Estimates from a network trained on simulations for possibly hypothetical materials (not simulated directly):

[ML-r2SCAN+rVV10] SrCaAuBi in F-43m: enthalpy of formation = -0.91 eV per atom
[ML-r2SCAN+rVV10 with HSE06 band edges] Mg3TeSe2 in Cc, Ho_Mg defect, in the growth limit that most favours this defect (remark: further charges may be stable): formation energy (EF = Eg/2) = 0.51 eV
[ML-r2SCAN meta-GGA] Ni7CoSn2As2 in P-4m2: enthalpy of formation = -0.14 eV per atom
[ML-r2SCAN meta-GGA] LaTaO in P4/nmm: enthalpy of formation = -1.94 eV per atom
[ML-r2SCAN+rVV10] LiSi2As3 in Cc, Li and Si on each other's sites, charge: 0: swap energy ΔE_swap for two nearby atoms = 1.27 eV
[ML-r2SCAN meta-GGA] GaTiSbO6 in P-31c, (10-12) surface: γ_surf = 1.12 J m⁻²
[ML-r2SCAN meta-GGA] Ga3Pt on top of a-ZrO2 (remark: a learned potential made the glass): unrelaxed W_sep = 0.94 J m⁻²
[ML-r2SCAN meta-GGA] amorphous La60Sr29Ti8Si3 oxide (remark: a learned potential made the glass): form. energy = -3.26 eV per atom